Estimates for ideal, clean interfaces

| crystal | method | work of separation per unit area [J m⁻²] |
|---|---|---|
| I4/mcm Pt3Ge(101) on Fm-3m Pd(110) | ML-r2SCAN+rVV10 | 3.4 |